Approximate values from a learned model for real and hypothetical materials

With ML-r2SCAN+rVV10, we obtain for a neutral Te vacancy in ScSbTe3 (R3m) (Te-rich) an E_f of 1.88 eV.
With ML-r2SCAN, we obtain for CsLu(SO4)2 (P21/m) an effective mass (holes) of 11.4 mₑ.
With an ML model of a learned potential, we obtain for amorphous As30Si10Se41S19 a density of 3.48 g/cm³.
With ML-r2SCAN+rVV10, we obtain for rock-salt CdO (100) on a rhombohedral MgPSe₃ (0001) substrate (remark: this method failed a lab check) a work of separation of 0.35 J/m².
With ML-r2SCAN, we obtain for the (110) face of monoclinic ZnSeO₄ (zinc selenate) (C2/m) an ionisation energy of 8.02 eV.
Calculations on CdSb (P63/mmc) with ML-r2SCAN yield a shear modulus of 15.9 GPa.
With ML-DD-RSH-CAM, we obtain for an oxygen vacancy in tetragonal Sr₂SiO₃F₂ (P4/nmm) (remark: further charges may be stable) a (1+/0) charge transition level above the VBM of 4.96 eV.
With ML-r2SCAN with hybrid band edges, we obtain for amorphous Hf0.6Sc0.4O1.31N0.33 on monolayer WSe2 (remark: a learned potential made the glass; this method failed a lab check) a conduction band lineup (Hf₀.₆Sc₀.₄O₁.₃₁N₀.₃₃ measured from WSe₂) of 1.59 eV.
Calculations on tetragonal RbRu₂S₂ (I4/mmm) with ML-r2SCAN yield a bulk modulus of 64 GPa.
With ML-r2SCAN+rVV10, we obtain for trigonal RbCaLaCl₆ (P3̄1c) a predicted band gap E_g of 5.37 eV.
With ML-r2SCAN with hybrid band edges, we obtain for an a-Y₂O₃/ML WS₂ stack (remark: a learned potential made the glass; this method failed a lab check) a conduction band lineup (Y₂O₃ measured from WS₂) of 3.05 eV.
Calculations on an a-ErSmO₃/GaP stack with ML-r2SCAN with hybrid band edges (remark: a learned potential made the glass; this method failed a lab check; 4f levels left out) yield a conduction band lineup (ErSmO₃ measured from GaP) of 1.11 eV.
Calculations on R-3m RbYS2(11-20) on Fm-3m Cs2TeCl6(110) with ML-r2SCAN+rVV10 with HSE06 band edges yield a valence band lineup (RbYS₂ measured from Cs₂TeCl₆) of 1.55 eV.
Calculations on S₅₈Ge₃₂Si₁₀ glass with an ML model of a learned potential yield a density of 2.83 g/cm³.
With ML-r2SCAN+rVV10, we obtain for columbite MgNb₂O₆ (100) on an olivine-type Ca₂GeO₄ (010) substrate, coincidence cell 2 (remark: this method failed a lab check) a work of separation of 1.80 J/m².
With ML-r2SCAN, we obtain for the (061) face of orthorhombic SrGa₂Al₄ (Cmmm) a vacuum work function of 3.79 eV.
Calculations on cubic Ca₄Ga₂N (F4̄3m) with ML-r2SCAN yield an electrical resistivity at 300 K of 79 μΩ-cm.
Calculations on tetragonal CaY₄Ag₅B₂Pd₃ (P4/mmm) with ML-r2SCAN yield a shear modulus of 34.1 GPa.
With ML-r2SCAN+D4, we obtain for the (301) face of orthorhombic NaHgBi (Pnma) a vacuum work function of 3.67 eV.
With ML-r2SCAN, we obtain for RbAgTe2 (P4/nmm) a shear modulus of 9.7 GPa.
With ML-r2SCAN+rVV10, we obtain for monoclinic TiNb₂S₆ (Cm) a shear modulus of 28.9 GPa.
With ML-r2SCAN, we obtain for M'-type thulium orthotantalate an effective mass (holes) of 2.24 mₑ.
With ML-r2SCAN, we obtain for a-HfO₂ with a crystalline MoTa metal gate (remark: a learned potential made the glass) a rigid work of separation of 2.89 J/m².
Calculations on the BaₓCa₁₋ₓTiO₃ (x = 0.5)/KₓNa₁₋ₓNbO₃ (x = 0.5) heterojunction, pseudomorphic on LaInO₃(001) with an ML model of a dielectric-dependent hybrid + SOC (remark: this method failed a lab check) yield a conduction band lineup (K₀.₅Na₀.₅NbO₃ measured from Ba₀.₅Ca₀.₅TiO₃) of -0.43 eV.
With ML-r2SCAN+rVV10, we obtain for monoclinic Cs₂KInI₄ (P2/m) an effective mass (holes) of 2.99 mₑ.
Calculations on C15F13BrO4 (P-1) with ML-r2SCAN+rVV10 yield an effective mass of electrons of 6.9 mₑ.
Calculations on Si₀.₇₃B₀.₁₉Al₀.₀₈O₀.₆₈N₀.₇₉ glass with ML-r2SCAN+rVV10 (remark: a learned potential made the glass) yield a formation energy of -1.80 eV per atom.
With ML-r2SCAN, we obtain for the (010) surface of Be2GeO4 (P21/c) (from the bulk band edges) an ionisation energy of 8.19 eV.
With ML-r2SCAN+rVV10 with HSE06 band edges, we obtain for Fm-3m NbN(100) on P4/nmm LaOCl(001) (remark: this method failed a lab check) an n-type SBH of 0.64 eV.
With ML-r2SCAN+rVV10, we obtain for tetragonal ZnGeP₂ (100) on an orthorhombic La₃TaO₇ (100) substrate (remark: this method failed a lab check) a work of separation of 1.26 J/m².
Calculations on the interface between SrGe and 3C-SiC (110) with ML-r2SCAN with HSE06 band edges (remark: this method failed a lab check) yield an n-type SBH of 0.58 eV.
With an ML model of the study of adsorption in HSE06 (starting from r2SCAN's structures), we obtain for the (010) face of orthorhombic FeTaO₄ (iron orthotantalate) (Pnna) an energy of adsorption of CO from the Heyd–Scuseria–Ernzerhof (HSE06) functional of -0.20 eV.